Compound  Method  Remark  Estimated Tauc-plot optical bandgap [eV]
amorphous Al55Si24Mg21 oxide  ML-r²SCAN with HSE06's shift  a learned potential made the glass; this method failed a lab check  5.63
a-(SiO2)0.728(Na2O)0.104(CaO)0.116(Al2O3)0.052  ML-r²SCAN with HSE06's shift  a learned potential made the glass; this method failed a lab check  6.43
a-Ge25Si11Se18S46 (at.%)  ML-r²SCAN with HSE06's shift  a learned potential made the glass; this method failed a lab check  1.96
amorphous Y62Al26Zr12 oxide  ML-r²SCAN with HSE06's shift  a learned potential made the glass; this method failed a lab check  5.46
amorphous In45Si38W17 oxide  ML-r²SCAN with HSE06's shift  a learned potential made the glass; this method failed a lab check  4.16
a-Ga31As21Te42Se6 (at.%)  ML-r²SCAN with HSE06's shift  a learned potential made the glass; this method failed a lab check  0.94
a-(Bi2O3)0.81(Ta2O5)0.19  ML-r²SCAN with HSE06's shift  a learned potential made the glass; this method failed a lab check  3.35
amorphous Si65La26Sr9 oxide  ML-r²SCAN with HSE06's shift  a learned potential made the glass; this method failed a lab check  6.51
amorphous Hf61Zr28Al8La3 oxide  ML-r²SCAN with HSE06's shift  a learned potential made the glass; this method failed a lab check  5.32
amorphous Si63B31Ge6 oxide  ML-r²SCAN with HSE06's shift  a learned potential made the glass; this method failed a lab check  7.01
a-(SiO2)0.648(HfO2)0.253(Na2O)0.099  ML-r²SCAN with HSE06's shift  a learned potential made the glass; this method failed a lab check  6.28
a-B0.5Nb0.25Y0.25O0.7N0.7  ML-r²SCAN with HSE06's shift  a learned potential made the glass; this method failed a lab check  3.33
a-Hf0.83La0.17O1.039N0.584  ML-r²SCAN with HSE06's shift  a learned potential made the glass; this method failed a lab check  3.49
a-(Y2O3)0.602(La2O3)0.168(ZrO2)0.23  ML-r²SCAN with HSE06's shift  a learned potential made the glass; this method failed a lab check  5.23
a-Ge22Si7Sb25Se46 (at.%)  ML-r²SCAN with HSE06's shift  a learned potential made the glass; this method failed a lab check  0.83
a-(HfO2)0.59(MgO)0.25(TiO2)0.16  ML-r²SCAN with HSE06's shift  a learned potential made the glass; this method failed a lab check  4.40
amorphous Al41Si33Ca26 oxynitride with 30% N  ML-r²SCAN with HSE06's shift  a learned potential made the glass; this method failed a lab check  5.04
amorphous Nb57Sr43 oxide  ML-r²SCAN with HSE06's shift  a learned potential made the glass; this method failed a lab check  4.66
a-La0.92Zr0.08O0.869N0.448  ML-r²SCAN with HSE06's shift  a learned potential made the glass; this method failed a lab check  2.86
a-Al0.54La0.16Hf0.16Si0.14O1.483N0.112  ML-r²SCAN with HSE06's shift  a learned potential made the glass; this method failed a lab check  5.42
a-Ge32Sb35Se33 (at.%)  ML-r²SCAN with HSE06's shift  a learned potential made the glass; this method failed a lab check  0.41
a-(Al2O3)0.258(PbO)0.377(HfO2)0.365  ML-r²SCAN with HSE06's shift  a learned potential made the glass; this method failed a lab check  3.74
a-(SiO2)0.675(K2O)0.192(In2O3)0.086(B2O3)0.046  ML-r²SCAN with HSE06's shift  a learned potential made the glass; this method failed a lab check  4.72
a-(ZrO2)0.773(Ta2O5)0.227  ML-r²SCAN with HSE06's shift  a learned potential made the glass; this method failed a lab check  4.84
a-(Nb2O5)0.676(La2O3)0.126(SiO2)0.198  ML-r²SCAN with HSE06's shift  a learned potential made the glass; this method failed a lab check  4.29
a-(HfO2)0.536(Al2O3)0.19(TiO2)0.274  ML-r²SCAN with HSE06's shift  a learned potential made the glass; this method failed a lab check  4.31
a-(ZrO2)0.43(HfO2)0.42(SiO2)0.15  ML-r²SCAN with HSE06's shift  a learned potential made the glass; this method failed a lab check  5.32
a-(BaO)0.533(Al2O3)0.212(SiO2)0.17(CaO)0.085  ML-r²SCAN with HSE06's shift  a learned potential made the glass; this method failed a lab check  5.16
a-(TiO2)0.357(ZrO2)0.281(SiO2)0.281(Y2O3)0.081  ML-r²SCAN with HSE06's shift  a learned potential made the glass; this method failed a lab check  4.45
amorphous Si69B31 oxynitride with 14% N  ML-r²SCAN with HSE06's shift  a learned potential made the glass; this method failed a lab check  6.09
amorphous Ga22Zr11Te67  ML-r²SCAN with HSE06's shift  a learned potential made the glass; this method failed a lab check  0.88
a-(HfO2)0.725(MgO)0.238(Al2O3)0.036  ML-r²SCAN with HSE06's shift  a learned potential made the glass; this method failed a lab check  5.59